Approximate values: calculated results with some random noise added.

[approximate HSE06 + spin-orbit coupling] The segregation energy from the bulk for a-Ti0.50Si0.50/Si (contact sample 1, dopant: Ga_Si, plane 5, site 2, NN: 4 Si) is -0.85 eV.
The approximate r²SCAN (Ansatz, unrelaxed) segregation energy from the bulk for As substituting for Si in plane 2 (site 1, 4 Si neighbors) at the a-Ti0.50Si0.50/Si interface, wide sample 3 is about -0.5 eV.
The approximate r²SCAN (VASP, relaxed) segregation energy from the bulk for a-Ti0.50Si0.50/Si (contact sample 26, dopant: B_Si, plane 3, site 1, NN: 4 Si) is -0.67 eV.
The entry for substitutional Se on Si site 4 (5 Ti and 2 Si neighbors) in the film of the amorphous Ti0.50Si0.50/Si contact (sample 10) records the approximate r²SCAN (VASP, relaxed) segregation energy from the bulk as -2.04 eV.
In approximate HSE06 (Ansatz, unrelaxed, spin orbit: False), the segregation energy from the bulk associated with Sn-doped a-Ti0.50Si0.50/Si contact sample 11 (dopant on Si site 1, layer 1, coordination: 3 Ti + 3 Si) is about -0.63 eV.
The approximate HSE06 + spin-orbit coupling result for the segregation energy from the bulk of a-Ti0.33Si0.67/Si (contact sample 3, dopant: P_Si, plane 4, site 1, NN: 4 Si) is -0.81 eV.
For C for Ge in the film (site 1, with 5 Ti and 1 Ge as neighbours) at a contact of amorphous Ti0.50(Si,Ge)0.50 on Si0.5Ge0.5, sample 13, the segregation energy from the bulk expected from approximate r²SCAN (Ansatz, on VASP's structure, k points: 4) is about -0.74 eV.
In the case of C substituting for Ge in plane 2 (site 5, 3 Ge and 1 Si neighbors) at the a-Ti0.50(Si,Ge)0.50/Si0.5Ge0.5 interface, wide sample 9, the segregation energy from the bulk from approximate HSE06 + spin-orbit coupling is about 0.03 eV.
Question: For S for Si in plane 2 (site 1, with 4 Si as neighbours) at a contact of amorphous Ti0.50Si0.50 on Si, sample 14, what is the segregation energy from the bulk in approximate r²SCAN (Ansatz, on VASP's structure, k points: 4)? Answer: about -2.1 eV.
Note that the approximate HSE06 + spin-orbit coupling segregation energy from the bulk for Al for Si in the film (site 5, with 6 Ti and 2 Si as neighbours) at a contact of amorphous Ti0.50Si0.50 on Si, sample 6 is about -0.4 eV.
The approximate r²SCAN (VASP, relaxed) data give the segregation energy from the bulk for As-doped a-Pt0.50Si0.50/Si contact sample 2 (dopant on Si site 1, layer 1, coordination: 2 Pt + 2 Si) as about -0.88 eV.
When the gallium dopant replacing germanium at site 3 of atomic plane 2 (coordinated by 2 Ge and 2 Si) at the interface between Si0.5Ge0.5 and amorphous Ti0.33(Si,Ge)0.67, sample 2 is treated with approximate HSE06 + spin-orbit coupling, the segregation energy from the bulk is -0.25 eV.
Evaluating the segregation energy from the bulk for a-Ti0.50Si0.50/Si (contact sample 10, dopant: In_Si, plane 2, site 2, NN: 4 Si) with approximate r²SCAN (VASP, relaxed) gives about -0.8 eV.
Turning to a-Ti0.62(Si,Ge)0.38/Si0.5Ge0.5 contact sample no. 4 with S_Ge at film site no. 6 (7 Ti + 2 Si coordination), the approximate HSE06 + spin-orbit coupling segregation energy from the bulk amounts to about -2.83 eV.
Property: segregation energy from the bulk; system: Se for Si in plane 1 (site 2, with 2 Mo and 3 Si as neighbours) at a contact of amorphous Mo0.33Si0.67 on Si, sample 1; approximate HSE06 + spin-orbit coupling value: about -1.6 eV.
Result for Al for Si in plane 5 (site 1, with 1 Ge and 3 Si as neighbours) at a contact of amorphous Ti0.33(Si,Ge)0.67 on Si0.5Ge0.5, sample 4, approximate r²SCAN (VASP, unrelaxed, k points: 4) level, segregation energy from the bulk: -0.29 eV.
Here the segregation energy from the bulk for S for Si in the film (site 1, with 2 Ti and 4 Si as neighbours) at a contact of amorphous Ti0.50Si0.50 on Si, wide sample 2 is given by approximate r²SCAN (VASP, unrelaxed) as about -1.3 eV.
